Surrogate-model predictions

rhombohedral Ti5Al2C3 (0001) on top of cubic LaPt2 (111) by surrogate r2SCAN+rVV10 → separation work 3.61 J/m^2
hexagonal ZrNi3 (0001) on top of cubic CdTe (111)B by surrogate r2SCAN+rVV10 (remark: this method failed a lab check: work of separation) → separation work 1.92 J/m^2
P63/mmc Co(0001) on F-43m NiMnSb(100) by surrogate r2SCAN+rVV10 → separation work 3.58 J/m^2
C2/m Nb6C5(021) on P4mm PbTiO3(100) by surrogate r2SCAN+rVV10 (remark: this method failed a lab check: work of separation) → separation work 2.05 J/m^2